Estimated by a model fitted to DFT

* cerium(001) deposited on magnesium titanate (0001): ML-r2SCAN+rVV10 (remark: this method failed a lab check: a work of adhesion's change between two substrates) work of separation 1.6 J/m²
* Fm-3m Ca(111) on C2/m TiO(001): ML-r2SCAN+rVV10 work of separation 2.2 J/m²
* Fd-3m ZnAl2O4(100) on P4/nmm LaOCl(001): ML-r2SCAN+rVV10 work of separation 1.4 J/m²
* barium titanate (210) (P4mm) covered by copper dialuminide (211) (I4/mcm): ML-r2SCAN+rVV10 (remark: this method failed a lab check: work of separation) work of separation 2.1 J/m²
* hafnium dihydride (112) (I4/mmm) covered by ThNi₂(101̄1) (P6/mmm): ML-r2SCAN+rVV10 work of separation 2.4 J/m²
* carbon(110) (Fd3̄m) covered by lithium(110) (Im3̄m): ML-r2SCAN+rVV10 (remark: this method failed a lab check: work of separation) work of separation 2.5 J/m²
* Pd₃Sn(110) (Pm3̄m) covered by tungsten disilicide (001) (I4/mmm): ML-r2SCAN+rVV10 work of separation 4 J/m²
* F-43m InSb(111)A on R-3m RbLaSe2(0001): ML-r2SCAN+rVV10 work of separation 0.3 J/m²
* P6/mmm YB2(11-20) on Fd-3m LaPt2(110): ML-r2SCAN+rVV10 work of separation 3 J/m²
* beryllium telluride (100) (F4̄3m) covered by strontium disulfide (112) (I4/mcm): ML-r2SCAN+rVV10 work of separation 1.1 J/m²
* Ca₃BN₃(110) (P4/mmm) covered by LaAsTe(100) (Pnma): ML-r2SCAN+rVV10 work of separation 0.8 J/m²
* lead(111) deposited on calcium tungstate (001): ML-r2SCAN+rVV10 (remark: this method failed a lab check: a work of adhesion's change between two substrates) work of separation 0.3 J/m²
* Cu₂CdGeTe₄(110) (I4̄2m) covered by copper germanium telluride (010) (Imm2): ML-r2SCAN+rVV10 (remark: this method failed a lab check: work of separation) work of separation 0.6 J/m²
* P-3m1 NiTe2(0001) on P-3m1 Er2O2Se(0001): ML-r2SCAN+rVV10 (remark: this method failed a lab check: work of separation) work of separation 0.5 J/m²
* cesium lead fluoride (110) (Pm3̄m) covered by rhenium(0001) (P6₃/mmc): ML-r2SCAN+rVV10 (remark: this method failed a lab check: work of separation) work of separation 0.8 J/m²
* P6222 NbGe2(10-11) on P63mc GaN(10-10): ML-r2SCAN+rVV10 (remark: this method failed a lab check: work of separation) work of separation 1.8 J/m²
* gold(111) (Fm3̄m) covered by TbHg(110) (Pm3̄m): ML-r2SCAN+rVV10 work of separation 2.7 J/m²
* silica(101) (I4̄2d) covered by cobalt(100) (Fm3̄m): ML-r2SCAN+rVV10 (remark: this method failed a lab check: work of separation) work of separation 1.9 J/m²
* RuAl(110) on Ti2N(101) (anti-rutile structure): ML-r2SCAN+rVV10 (remark: this method has passed no lab check, and failed one on pairs that react) work of separation 3.6 J/m²
* C2/m Sr2Ru3O10(10-1) on Cmcm Sr3Sn2O7(100): ML-r2SCAN+rVV10 (remark: this method failed a lab check: work of separation) work of separation 1.1 J/m²
* Pm-3m Ti3AlC(110) on Im-3m Ta(111): ML-r2SCAN+rVV10 work of separation 5.1 J/m²
* hafnium(0001) deposited on titanium monoboride (210): ML-r2SCAN+rVV10 (remark: this method has passed no lab check, and failed one on pairs that react) work of separation 3.9 J/m²
* cobalt disilicide (111) (Fm3̄m) covered by VNi₃(101) (I4/mmm): ML-r2SCAN+rVV10 work of separation 4.9 J/m²
* P63/mmc PdTe(10-11) on Pnma MoGe2(001): ML-r2SCAN+rVV10 work of separation 2.2 J/m²